Estimated by a model fitted to DFT

According to estimated r²SCAN+rVV10, Ru(0001) [P6_3/mmc]/Zr2Se(010) [Pnnm] has a work of separation of 4.02 J/m^2.
At the estimated r²SCAN+rVV10 level, Ni2Si(101) [Pnma]/Ta2B(101) [I4/mcm] shows a work of separation of 4.63 J/m^2.
At the estimated r²SCAN+rVV10 level, CdBr2(0001) [P6_3mc]/SnF4(001) [I4/mmm] shows a work of separation of 0.13 J/m^2.
According to estimated r²SCAN+rVV10, TiAl3(112) [I4/mmm]/Y2C(0001) [R-3m] has a work of separation of 2.48 J/m^2.
At the estimated r²SCAN+rVV10 level, Nb3B2(100) [P4/mbm]/BeO(11-20) [P6_3mc] (remark: this method failed a lab check: work of separation) shows a work of separation of 1.56 J/m^2.
According to estimated r²SCAN+rVV10, Mo5Si3(100) [I4/mcm]/NaH(100) [Fm-3m] (remark: this method failed a lab check: work of separation) has a work of separation of 1.39 J/m^2.
At the estimated r²SCAN+rVV10 level, MgBr2(0001) [P-3m1]/AgGaS2(110) [I-42d] shows a work of separation of 0.17 J/m^2.
According to estimated r²SCAN+rVV10, Fm-3m Xe(110) on Cmcm BaZnOS(110) has a work of separation of 0.2 J/m^2.
At the estimated r²SCAN+rVV10 level, I4/mcm BaTe2(101) on R-3m NiCl2(0001) shows a work of separation of 0.3 J/m^2.
According to estimated r²SCAN+rVV10, ZrMo2(100) [Fd-3m]/Na2O(110) [Fm-3m] (remark: this method failed a lab check: work of separation) has a work of separation of 2.09 J/m^2.
According to estimated r²SCAN+rVV10, V(110) [Im-3m]/MoO2(100) [P4_2/mnm] has a work of separation of 4.53 J/m^2.
According to estimated r²SCAN+rVV10, Co2Si(001) [Pnma]/Ga4GeO8(001) [C2/m] (remark: this method failed a lab check: work of separation) has a work of separation of 2.04 J/m^2.
At the estimated r²SCAN+rVV10 level, BaWO4(112) [I4_1/a]/SrMoO4(112) [I4_1/a] shows a work of separation of 1.3 J/m^2.
At the estimated r²SCAN+rVV10 level, V3Sb(100) [Pm-3n]/MnF2(100) [P4_2/mnm] (remark: this method failed a lab check: work of separation) shows a work of separation of 1.77 J/m^2.
According to estimated r²SCAN+rVV10, P42/nmc ZrO2(100) on P21/m ZrS3(001) has a work of separation of 0.61 J/m^2.
At the estimated r²SCAN+rVV10 level, P63mc AlN(0001)A on I-42d MgSiAs2(100) shows a work of separation of 3.65 J/m^2.
At the estimated r²SCAN+rVV10 level, Ta3N5(001) [Cmcm]/BaTiO3(100) [P4mm] shows a work of separation of 1.92 J/m^2.
At the estimated r²SCAN+rVV10 level, Os(0001) [P6_3/mmc]/Ta(110) [Im-3m] shows a work of separation of 6.09 J/m^2.
According to estimated r²SCAN+rVV10, Pd4S(001) [P-42_1c]/VN(100) [Fm-3m] has a work of separation of 2.22 J/m^2.
According to estimated r²SCAN+rVV10, TiSi2(111) [Fddd]/VIr3(100) [Pm-3m] has a work of separation of 4.68 J/m^2.
At the estimated r²SCAN+rVV10 level, ThO2(111) [Fm-3m]/OsAs2(010) [Pnnm] shows a work of separation of 0.64 J/m^2.
At the estimated r²SCAN+rVV10 level, Cr2O3(0001) [R-3c]/AlF3(0001) [R-3c] shows a work of separation of 0.99 J/m^2.
At the estimated r²SCAN+rVV10 level, Ni2Si(001) [Pnma]/MoO2(10-1) [P2_1/c] shows a work of separation of 1.96 J/m^2.
According to estimated r²SCAN+rVV10, CoSn2(110) [I4/mcm]/AuSn4(010) [Ccce] has a work of separation of 1.2 J/m^2.
At the estimated r²SCAN+rVV10 level, TaB2(10-12) [P6/mmm]/Ti5Si4(001) [P4_12_12] shows a work of separation of 4.03 J/m^2.
At the estimated r²SCAN+rVV10 level, VIr3(110) [Pm-3m]/Nb5Te4(100) [I4/m] shows a work of separation of 1.87 J/m^2.
According to estimated r²SCAN+rVV10, P4/mmm FePt(001) on Pa-3 RuS2(100) (remark: this method failed a lab check: work of separation) has a work of separation of 2.68 J/m^2.
At the estimated r²SCAN+rVV10 level, R-3c Ni3C(01-12) on Pm-3m MgAg(110) shows a work of separation of 3.18 J/m^2.
At the estimated r²SCAN+rVV10 level, HfB2(10-11) [P6/mmm]/Ba2ZnO3(001) [C2/c] (remark: this method failed a lab check: work of separation) shows a work of separation of 1.53 J/m^2.
At the estimated r²SCAN+rVV10 level, NbB2(10-11) [P6/mmm]/NiSb2(010) [Pnnm] shows a work of separation of 1.34 J/m^2.
At the estimated r²SCAN+rVV10 level, LaRh(111) [Cmcm]/IrO2(101) [P4_2/mnm] shows a work of separation of 3.26 J/m^2.
At the estimated r²SCAN+rVV10 level, Hf(0001) [P6_3/mmc]/Pt2Si3(10-10) [P6_3/mmc] shows a work of separation of 3.71 J/m^2.